Surrogate-model predictions

| compound | symmetry | case | functional | remark | result |
|---|---|---|---|---|---|
| α-quartz SiO2 | - | C_Si-Li_i pair | estimated HSE06 | - | binding energy of the pair in charge state -1 2.17 eV |
| wurtzite AlN | - | Mo_Al substitution beside Mn in place of one Al atom | ML-predicted HSE06 | shallow levels aren't counted | ε(0/-1) above the valence band maximum 3.77 eV |
| hafnon, HfSiO4 | - | Hf monovacancy and the C-on-Si substitution side by side | ML-HSE06 | shallow levels aren't counted | E_C − ε(0/-2) 5.44 eV |
| α-Al2O3 | - | Mn_int in the 0 charge state | ML-estimated r2SCAN | - | hopping barrier for long-range diffusion 2.36 eV |
| c-In2O3 | - | Ga on In's site next to interstitial Na | ML-predicted HSE06 | - | binding energy with the Fermi level at mid-gap 0.23 eV |
| monoclinic ZrO2 | - | extra Cu atom between lattice sites as a nearest neighbour of the La_Zr substitutional defect | surrogate HSE06 | shallow levels aren't counted | charge transition level (+1/0) below the conduction band minimum 2.67 eV |
| beta-Ga2O3 | C2/m | nearest-neighbor pair of a copper atom occupying a gallium site and aluminum substituting for gallium | ML-HSE06 | - | fixed-charge binding energy (q = +1) 0.05 eV |
| ferroelectric orthorhombic HfO2 | - | nearest-neighbour configuration of a single Na interstitial and the C-on-Hf substitution | ML-predicted HSE06 | - | energy released by the reaction C_Hf(-4) + Na_i(0) → C_Hf–Na_i(-4) 2.5 eV |
| 3C-SiC | - | B_C-Sc_Si pair | ML-estimated HSE06 | - | binding energy evaluated at mid-gap 0.35 eV |
| wurtzite GaN | P63mc | Fe on Ga's site next to Mo on Ga's site | ML-estimated HSE06 | shallow levels aren't counted | position of the +3/+2 level above the VBM 0.64 eV |
| HfZrO4 | Pc | Sr replacing a Hf atom next to interstitial Mn, an ordered alloy | ML-estimated HSE06 | - | energy lowering upon pairing, Sr_Hf(-2) + Mn_i(-1) → Sr_Hf–Mn_i(-3) 0.01 eV |
| litharge-type SnO | - | first-neighbour pair formed by substitutional P on the O site and C on the O sublattice | ML-estimated HSE06 | - | complex binding energy for total charge +3 1.96 eV |
| wurtzite ZnO | - | complex of substitutional carbon on the oxygen sublattice and phosphorus in place of one oxygen atom | surrogate HSE06 | - | fixed-charge binding energy for C_O(+2) + P_O(+1) → C_O–P_O(+3) 2.3 eV |
| C | Fd-3m | nearest-neighbor pair of a platinum atom occupying a carbon site and a Ge_C substitution | ML-HSE06 | shallow levels aren't counted | E(-1/-2) − E_VBM 4.39 eV |
| diamond-cubic Ge | Fd-3m | Ta on Ge's site next to Zn on Ge's site | ML-estimated HSE06 | - | binding energy evaluated at the valence band's top 0.8 eV |
| silicon | - | B on Si's site next to Ga on Si's site | ML-HSE06 | shallow levels aren't counted | thermodynamic 0/-1 level above the valence band 0.21 eV |
| LiTaO3 | R3c | 0 state of Pd_i, rhombohedral | estimated r2SCAN | - | migration barrier 0.8 eV |